Calculated results with some random noise added

monoclinic HfO2 (space group P21/c), substitutional aluminum on the hafnium sublattice next to a tantalum atom occupying a hafnium site | approximate HSE06 (remark: the host may rearrange around Al_Hf–Ta_Hf(+2); the host may rearrange around Al_Hf(+1)) | binding energy when E_F lies at the host's own trapped hole's level: 0.06 eV